{"compound": "La5As4Se", "space_group": "Immm", "system": "(010) surface", "method": "an ML model of the study of adsorption in HSE06 (starting from r2SCAN's structures)", "adsorption energy E_ads of H at the HSE06 level [eV]": 0.30}
{"compound": "Mg2Al2Fe2Mo5O20", "space_group": "P4/mmm", "system": "(001) facet", "method": "ML-RPBE", "hydrogen adsorption energy calculated with the RPBE functional [eV]": -0.32}
{"compound": "BiBr2F", "space_group": "Immm", "system": "(011) facet", "method": "ML-RPBE", "hydrogen adsorption energy calculated with the RPBE functional [eV]": 1.20}
{"compound": "Nd2ThRu4", "space_group": "Immm", "system": "(010) surface", "method": "ML-r²SCAN", "DFT-r2SCAN CH3 adsorption energy [eV]": 0.00}
{"compound": "LaCo3Pd2", "space_group": "C2/m", "system": "(001) surface", "method": "ML-r²SCAN", "DFT-r2SCAN HCOO adsorption energy [eV]": -3.25}
{"compound": "Os", "space_group": "Fm-3m", "system": "(110) surface", "method": "ML-RPBE", "hydrogen adsorption energy calculated with the RPBE functional [eV]": -0.46}
{"compound": "Zr3Fe2Rh", "space_group": "P4/mmm", "system": "(110) facet", "method": "ML-RPBE", "hydrogen adsorption energy calculated with the RPBE functional [eV]": -0.81}
{"compound": "MgSe2", "space_group": "P-3m1", "system": "(0001) facet", "method": "ML-r²SCAN", "E_ad of O using r²SCAN [eV]": 2.13}
{"compound": "Sr3GaPt20", "space_group": "P-3m1", "system": "(0001) facet", "method": "ML-RPBE", "CH3 adsorption energy (RPBE) [eV]": 0.58}
{"compound": "Ba9Mn8CuBi6Ir4O35", "space_group": "R3m", "system": "(11-20) facet", "method": "ML-RPBE", "OH adsorption energy (RPBE) [eV]": -0.58}
{"compound": "Zr2Sm2O3", "space_group": "C2/m", "system": "(001) facet", "method": "ML-RPBE", "hydrogen adsorption energy calculated with the RPBE functional [eV]": -0.96}
{"compound": "Cs(NH3)2Te", "space_group": "C2/c", "system": "(11-1) surface", "method": "ML-RPBE", "nitrogen adsorption energy calculated with the RPBE functional [eV]": 1.91}